Learned estimates of DFT results for possibly hypothetical materials (not simulated directly):

* Ti3Pd5 on AlN(0001): ML-r²SCAN interfacial energy γ 1.98 J/m2